# Machine-learning estimates for real and hypothetical materials

Task: estimate the ML-HSE06 with spin–orbit coupling result for the In0.375Al0.125Ga0.5P–Al0.625Ga0.375As0.5P0.5 heterointerface, coherently strained to (001)-oriented GaAs (remark: this method failed a lab check).
Answer: electron barrier from the first layer into the second -0.22 eV

Q: What does ML-HSE06 with spin–orbit coupling give for the In0.5Al0.0625Ga0.4375As0.75P0.25–AlAsSb (Sb content 12.5%) heterointerface, coherently strained to (001)-oriented GaAs (remark: this method failed a lab check)?
A: The electron barrier from the first layer into the second is 0.24 eV.

Q: What does ML-HSE06 with spin–orbit coupling give for the InAlAs (In content 18.75%)–Hg0.1875Zn0.8125S0.5Se0.5 heterointerface, coherently strained to (001)-oriented Zn0.875Cd0.125Se (remark: this method failed a lab check)?
A: The electron barrier from the first layer into the second is -0.57 eV.

Q: What does ML-HSE06 with spin–orbit coupling give for the AlGaSb (Al content 56.25%)–AlAs heterointerface, coherently strained to (001)-oriented In0.375Ga0.625As (remark: this method failed a lab check)?
A: The electron barrier from the first layer into the second is -0.23 eV.

Task: estimate the ML-HSE06 with spin–orbit coupling result for the InGaAs (In content 81.25%)–Al0.4375Ga0.5625As0.4375Sb0.5625 heterointerface, coherently strained to (001)-oriented GaAs (remark: this method failed a lab check).
Answer: electron barrier from the first layer into the second 0.85 eV

Q: What does ML-HSE06 with spin–orbit coupling give for the MgS–InGaAs (In content 6.25%) heterointerface, coherently strained to (110)-oriented Si0.25Ge0.75 (remark: this method failed a lab check)?
A: The electron barrier from the first layer into the second is -0.58 eV.

Task: estimate the ML-HSE06 with spin–orbit coupling result for the GeSn (Sn content 12.5%)–In0.375Al0.25Ga0.375As heterointerface, coherently strained to (110)-oriented GaAs (remark: this method failed a lab check).
Answer: electron barrier from the first layer into the second 0.19 eV

Task: estimate the ML-HSE06 with spin–orbit coupling result for the InAlAs (In content 75%)–AlGaSb (Al content 87.5%) heterointerface, coherently strained to (001)-oriented GaSb (remark: this method failed a lab check).
Answer: electron barrier from the first layer into the second 1.09 eV

Task: estimate the ML-HSE06 with spin–orbit coupling result for the In0.625Al0.375As0.4375Sb0.5625–InGaAs (In content 81.25%) heterointerface, coherently strained to (001)-oriented InAs (remark: this method failed a lab check).
Answer: electron barrier from the first layer into the second -0.77 eV

Task: estimate the ML-HSE06 with spin–orbit coupling result for In0.75Ga0.25As0.6875P0.3125/In0.0625Al0.5Ga0.4375As0.6875Sb0.3125 on InP(001) (remark: this method failed a lab check).
Answer: electron barrier from the first layer into the second 0.77 eV

Task: estimate the ML-HSE06 with spin–orbit coupling result for In0.6875Ga0.3125As/In0.75Al0.25As0.5P0.5 on InAs(001) (remark: this method failed a lab check).
Answer: electron barrier from the first layer into the second 0.53 eV

Q: What does ML-HSE06 with spin–orbit coupling give for the SiGe (Ge content 96.875%)–Ge heterointerface, coherently strained to (110)-oriented Si (remark: this method failed a lab check)?
A: The electron barrier from the first layer into the second is -0.01 eV.